Neural-network predictions (not first-principles results):

HfO2 (Pnma), Cr_Hf defect, in the growth that favours it most by ML-r²SCAN with HSE06 band edges (remark: further charges may be stable) => formation energy (EF = Eg/2) 1.53 eV
InLu5S9 (P-1), S_In defect, in the growth that favours it most by ML-r²SCAN with HSE06 band edges (remark: further charges may be stable) => formation energy (EF = Eg/2) 1.95 eV
InBa2F8 (C2/m), V_Ba defect, in the growth that favours it most by ML-r²SCAN with HSE06 band edges (remark: further charges may be stable) => formation energy (EF = Eg/2) 2.81 eV
BAs (F-43m), Be on B's site, in the growth that favours it most by ML-r²SCAN with HSE06 band edges (remark: further charges may be stable) => formation energy (EF = Eg/2) 0.30 eV
WSe2 (R3m), N on Se's site, in the growth that favours it most by ML-r²SCAN+rVV10 with HSE06 band edges (remark: further charges may be stable) => formation energy (EF = Eg/2) 0.88 eV
HfCa2O4 (Pbam), N_O defect, in the growth that favours it most by ML-r²SCAN with HSE06 band edges (remark: further charges may be stable) => formation energy (EF = Eg/2) 1.32 eV
CuBiSrS3 (Pnma), V_S defect, in the growth that favours it most by ML-r²SCAN with HSE06 band edges (remark: further charges may be stable) => formation energy (EF = Eg/2) 1.63 eV
AgCsPSe3 (P21/c), Pd_Ag defect by an ML model of the study of a defect (r²SCAN+rVV10, against HSE06's band edges) (remark: further charges may be stable) => defect formation energy at mid-gap under the most favorable growth conditions 0.91 eV